Surrogate-model predictions

With ML-r2SCAN+rVV10, we obtain for Ag(001) on B-ended ScB2(0001) (aluminium diboride structure) (remark: this method has passed no lab check, and failed one on pairs that react) a work of separation W_sep of 2.89 J/m².
With ML-r2SCAN+rVV10, we obtain for P63/mmc TaS2(0001) on P63/mmc BN(0001) (remark: this method failed a lab check: work of separation) a work of separation W_sep of 0.38 J/m².